Surrogate-model predictions

Compound	Method	Remark	Work of separation [J m⁻²]
Ni(001)/ThO₂(110) (fluorite type)	surrogate r2SCAN+rVV10	this method failed a lab check: a work of adhesion's change between two substrates	1.5
AlTi₄N₃(0001) [P6₃/mmc]/RbNdSe₂(101̄4) [R3̄m] stack	surrogate r2SCAN+rVV10	this method failed a lab check: work of separation	1.6
C2/m Nb2Se(001) on Pm-3m TbZn(100)	surrogate r2SCAN+rVV10	-	2.3
Cd(0001) on PtCoO2(01−12) (delafossite structure)	surrogate r2SCAN+rVV10	this method has passed no lab check, and failed one on pairs that react	1.4
MgAu(110) [Pm3̄m]/HfTe₂(0001) [P3̄m1] stack	surrogate r2SCAN+rVV10	-	0.7
SrS₂(112) [I4/mcm]/ThOSe(001) [P4/nmm] stack	surrogate r2SCAN+rVV10	-	0.4
Pm-3m Cu3Au(111) on Pm-3m HoTl(110)	surrogate r2SCAN+rVV10	-	2.5
NiSi(111) [Pnma]/CuScO₂(101̄0) [P6₃/mmc] stack	surrogate r2SCAN+rVV10	this method failed a lab check: work of separation	1.4
Yb(111) [Fm3̄m]/Si₃Ge(110) [P4̄m2] [diamond structure (100)] stack	surrogate r2SCAN+rVV10	this method failed a lab check: work of separation	2.3
Ti₃InN(100) [Pm3̄m]/TiB₂(101̄2) [P6/mmm] stack	surrogate r2SCAN+rVV10	-	4.5
Ti₈C₅(0001) [R3̄m]/Ho(0001) [P6₃/mmc] stack	surrogate r2SCAN+rVV10	-	3.6
ZrIr₃(111) [Pm3̄m]/W₅Si₃(110) [I4/mcm] stack	surrogate r2SCAN+rVV10	-	5.1